amorphous Zn57Se43 oxide | ML-r2SCAN+rVV10 (remark: a learned potential made the glass) | formation energy -1.42 eV/atom
amorphous Sn73Ge18Zn9 oxide | ML-r2SCAN+rVV10 (remark: a learned potential made the glass) | formation energy -1.71 eV/atom
non-crystalline silicon-tellurium (59 at.% Si and 41 at.% Te) | ML-r2SCAN+rVV10 (remark: a learned potential made the glass) | formation energy 0.10 eV/atom
amorphous Mo77Si20Cr3 | ML-DFT-r2SCAN (remark: a learned potential made the glass) | formation energy 0.07 eV/atom
amorphous Ni67Cu23Fe10 | ML-DFT-r2SCAN (remark: a learned potential made the glass) | formation energy 0.12 eV/atom
amorphous W77H11Co7O5 at 2.649 g/cm³ | ML-r2SCAN+rVV10 (remark: a learned potential made the glass) | formation energy 0.45 eV/atom
non-crystalline germanium-antimony-sulfur (51 at.% Ge, 17 at.% Sb and 32 at.% S) | ML-r2SCAN+rVV10 (remark: a learned potential made the glass) | formation energy -0.03 eV/atom
amorphous Ti52Te48 oxide | ML-r2SCAN+rVV10 (remark: a learned potential made the glass) | formation energy -2.23 eV/atom